Estimates from a network trained on simulations for materials that may not exist (not calculations).

formula & symmetry & theory & me* [m_0] \\
\hline
Nb3SIBr6 & P3m1 & ML-r2SCAN+rVV10 & 2.8 \\
Mg₂Rb₂Si₂O₇ & P3̄1m & ML-r2SCAN meta-GGA & 0.42 \\
Na4MnCo3Ge8O24 & C2/c & ML-r2SCAN meta-GGA & 9.1 \\
Na3AsO3Te & R3c & ML-r2SCAN meta-GGA & 0.42 \\
Sn₂GeS₄ & P2₁/c & ML-r2SCAN+rVV10 & 0.73 \\
ZrHfCa₂Ge₉N₁₆ & C2/c & ML-r2SCAN meta-GGA & 0.55 \\
BeRbCsCl₄ & P2₁/m & ML-r2SCAN+rVV10 & 0.42 \\
NdPrF₆ & Pmc2₁ & ML-r2SCAN meta-GGA & 4.7 \\
K2RbNaTe2 & P21 & ML-r2SCAN+rVV10 & 0.28 \\
Zn2SnPdW2O12 & P21/m & ML-r2SCAN meta-GGA & 2.01 \\
Dy₅B₂O₆F₉ & C2/c & ML-r2SCAN meta-GGA & 1.46 \\
C₁₄H₈AgN₃O₃ & P1̄ & ML-r2SCAN+rVV10 & 5.3 \\
CaCd3S4 & Pmn21 & ML-r2SCAN+rVV10 & 0.247 \\
HfCuTeO₆ & C2/c & ML-r2SCAN meta-GGA & 6.8 \\
Cu₂Sc₂Sr₂Ge₅S₁₂ & Pnma & ML-r2SCAN meta-GGA & 1.02 \\
NaLu(CO3)F2 & Pnma & ML-r2SCAN meta-GGA & 1.02 \\
KNH₂SeO₃ & P2₁/c & ML-r2SCAN+U & 0.62 \\
UNbCl6 & C2/m & ML-r2SCAN+U+rVV10 & 2.8 \\
Pb₄Hg₄CdMgSe₁₀ & Pnnm & ML-r2SCAN+rVV10 & 0.252 \\
B₁₂H₁₅ClN₂OSe & P1̄ & ML-r2SCAN+rVV10 & 5.8 \\
CuBF₆ & C2/m & ML-r2SCAN+rVV10 & 9.2 \\
VSrRbO₄ & C2 & ML-r2SCAN meta-GGA & 4.8 \\
C₁₃H₁₀Br₂N₂O & C2/c & ML-r2SCAN+rVV10 & 5.7 \\
BaLaScZrO6 & C2/m & ML-r2SCAN meta-GGA & 0.84 \\